Y₆Tb₄Te₁₅ (C2/m, No. 12), (100)-oriented surface, from the bulk band edges; ML-r²SCAN (remark: 4f levels left out); ionisation energy: 5.2 eV